A fitted model's guesses for possibly hypothetical materials (not first-principles results).

Calculations on Pd replacing Si in barium magnesium disilicate (space group P-42_1m, No. 113) with ML-r2SCAN with HSE06 band edges (remark: further charges may be stable) yield a transition level above valence band (0/-1) of 3.16 eV. Calculations on C replacing N in molybdenum dinitride (space group P6_3/mmc, No. 194) with ML-r2SCAN with HSE06 band edges (remark: further charges may be stable) yield a transition level above valence band (0/-1) of 0.00 eV. With ML-HSE06 hybrid DFT, we obtain for N replacing O in ZrHPO4 (space group P2_1/c, No. 14) (remark: further charges may be stable) a transition level above valence band (0/-1) of 2.29 eV. Calculations on O replacing Sb in Ca6Sb2AsN (space group P2_1/c, No. 14) with ML-HSE06 hybrid DFT (remark: further charges may be stable) yield a transition level above valence band (0/-1) of 1.49 eV. Calculations on Ga on Ge's site in GeO2 (space group P42/mnm) with ML-r2SCAN with HSE06 band edges (remark: further charges may be stable) yield a transition level above valence band (0/-1) of 0.63 eV. With ML-DD-RSH-CAM, we obtain for I on Se's site in BaAl2SnHg2Se13 (space group P-1) (remark: further charges may be stable) a transition level above valence band (0/-1) of 1.41 eV. With ML-r2SCAN+rVV10 with HSE06 band edges, we obtain for As replacing Se in HgZn2Se3 (space group Cc, No. 9) (remark: further charges may be stable) a transition level above valence band (0/-1) of 0.33 eV. Calculations on Ac on Li's site in LiSi2N3 (space group Cmc21) with ML-DD-RSH-CAM (remark: further charges may be stable) yield a transition level above valence band (0/-1) of 6.36 eV. With ML-r2SCAN with HSE06 band edges, we obtain for H replacing S in Cu2InAlS4 (space group I-42m, No. 121) (remark: further charges may be stable) a transition level above valence band (0/-1) of 1.16 eV. With ML-HSE06 hybrid DFT, we obtain for C replacing P in GaAl2P3 (space group Cc, No. 9) (remark: further charges may be stable) a transition level above valence band (0/-1) of 0.05 eV. Calculations on an Au antisite on the Ti site in Au2CdTiS4 (space group Pmn2_1, No. 31) with ML-HSE06 hybrid DFT (remark: further charges may be stable) yield a transition level above valence band (0/-1) of 0.58 eV. Calculations on a Sn vacancy defect in tin monoxide (space group Pnma, No. 62) with ML-r2SCAN+rVV10 with HSE06 band edges (remark: further charges may be stable) yield a transition level above valence band (0/-1) of 0.07 eV. With ML-HSE06 hybrid DFT, we obtain for Yb on P's site in K3Yb(PO4)2 (space group C2/m) (remark: further charges may be stable) a transition level above valence band (0/-1) of 2.15 eV. Calculations on Li on Mg's site in Mg2AsN3 (space group Cmc21) with ML-r2SCAN with HSE06 band edges (remark: further charges may be stable) yield a transition level above valence band (0/-1) of 1.01 eV. Calculations on P on S's site in BS2 (space group P21/c) with ML-DD-RSH-CAM (remark: further charges may be stable) yield a transition level above valence band (0/-1) of 2.63 eV. Calculations on a N antisite on the Zr site in LiZr2N3 (space group Cmc2_1, No. 36) with ML-HSE06 hybrid DFT (remark: further charges may be stable) yield a transition level above valence band (0/-1) of 1.66 eV. With ML-HSE06 hybrid DFT, we obtain for a native O interstitial in BaNi3(CO3)4 (space group R32, No. 155) (remark: further charges may be stable) a transition level above valence band (0/-1) of 2.00 eV. Calculations on an Ag vacancy defect in Ag2GaAlSe4 (space group I-4, No. 82) with ML-r2SCAN+rVV10 with HSE06 band edges (remark: further charges may be stable) yield a transition level above valence band (0/-1) of 0.08 eV. With ML-DD-RSH-CAM, we obtain for a Ga antisite on the P site in Ca3Ga2P4 (space group C2/c, No. 15) (remark: further charges may be stable) a transition level above valence band (0/-1) of 0.60 eV. Calculations on an In vacancy defect in InGa5S8 (space group Cc, No. 9) with ML-HSE06 hybrid DFT (remark: further charges may be stable) yield a transition level above valence band (0/-1) of 0.65 eV. Calculations on Sc vacancy in Sc7W12MoO48 (space group P1) with ML-r2SCAN with HSE06 band edges (remark: further charges may be stable) yield a transition level above valence band (0/-1) of 1.09 eV. With ML-DD-RSH-CAM, we obtain for Zr replacing Y in Sr6Y2Ga4O15 (space group P2/c, No. 13) (remark: further charges may be stable) a transition level above valence band (0/-1) of 6.53 eV. With ML-r2SCAN with HSE06 band edges, we obtain for C replacing P in Al2AsP (space group R3m, No. 160) (remark: further charges may be stable) a transition level above valence band (0/-1) of 0.06 eV. With ML-r2SCAN+rVV10 with HSE06 band edges, we obtain for a Mg vacancy defect in Rb2MgSnSe4 (space group Pmn2_1, No. 31) (remark: further charges may be stable) a transition level above valence band (0/-1) of 1.17 eV.